{"formula": "amorphous Ca44Ba6O50", "xc": "ML-r²SCAN+rVV10", "remark": "a learned potential made the glass", "density [g/cm³]": 3.32}
{"formula": "monoclinic CrCsH2F6", "sg": "C2/c, No. 15", "xc": "ML-HSE06", "estimated band gap [eV]": 5.59}
{"formula": "titanium containing dissolved strontium at 750 kelvin", "xc": "ML-r2SCAN", "free energy of segregation to grain boundaries [eV]": -0.47}
{"formula": "monoclinic Ta3Mn2O10", "sg": "P21/c, No. 14", "case": "neutral vacant O site (VO), O-rich growth conditions", "xc": "ML-r2SCAN", "formation energy [eV]": 3.97}